Surrogate-model predictions

When diffusion of interstitial titanium in polar orthorhombic HfO₂ (charge state 0) is calculated with ML-HSE06, the migration barrier is 2.03 eV.